Approximate values from a learned model for materials that may not exist (not first-principles results):

ML-r2SCAN+rVV10 with HSE06 band edges run on As(01-12)/1L MoSSe (Se side down) junction (remark: this method failed a lab check) finished: Schottky barrier to the conduction band = 0.8 eV
ML-r²SCAN run on FeMn3W2 (space group P63/mmc, #194) finished: electron-phonon resistivity at 300 K = 84 μΩ·cm
ML-r2SCAN with HSE06 band edges run on Fr2TeO9P2 (space group C2, #5), vanadium atom occupying a Te lattice site (remark: further charges may be stable) finished: E(0/+1) - E_VBM = 1.9 eV
ML-r2SCAN+U run on FeSb3O5F4 (space group P21/c) finished: average electron effective mass = 6 m_0